crystal & symmetry & system & theory & remark & result \\
\hline
N2 Si1 Y3 & Pmmn & - & ML-r²SCAN+rVV10 & - & predicted band gap E$_{g}$ 0.00 eV \\
Se1 Zr1(021) surface & Cmmm & - & ML-r2SCAN & - & specific surface energy 0.87 J/m2 \\
AgHfO(PO4) & C2/c & - & ML-HSE06 & - & predicted band gap E$_{g}$ 4.50 eV \\
PtSe$_{2}$(0001)/LiPd(0001) stack & - & - & ML-r²SCAN+rVV10 & this method failed a lab check & work of separation 1.57 J/m2 \\
H8 Li1 N1 O8 Ta2 & P$\bar{1}$ & - & ML-r²SCAN+rVV10 & - & conduction-band effective mass 3.1 m_e \\
Mg1 W7(01$\bar{1}$8) surface & R$\bar{3}$m & - & ML-r²SCAN+rVV10 & - & electron work function 4.66 eV \\
B10 Co12 Nb1 O6 Sc4 Sn2(0001) surface & R3m & - & ML-r2SCAN & - & r²SCAN ΔE$_{ads}$(O) 0.97 eV \\
Hf2 Pd3(116) surface & I4/mmm & - & ML-r²SCAN+rVV10 & - & electron work function 4.09 eV \\
Ca3 Hf2 Mg1 O12 Ti2(001) surface & P4$_{2}$/n & - & ML-r2SCAN & - & specific surface energy 1.35 J/m2 \\
In & I4/mmm & dilute Y solute & ML-r2SCAN & - & enthalpy of solution from the pure element -1.50 eV \\
a-LaHfZrO$_{x}$ (La:Hf:Zr = 49:44:7) & - & - & ML-r²SCAN with HSE06's shift & a learned potential made the glass; this method failed a lab check & predicted Tauc-plot optical bandgap 5.36 eV \\
crystalline Zr$_{3}$Sr/a-SiO$_{2}$ gate stack & - & - & ML-r2SCAN & a learned potential made the glass; this method failed a lab check & effective gate work function φ$_{m}$,eff 2.96 eV \\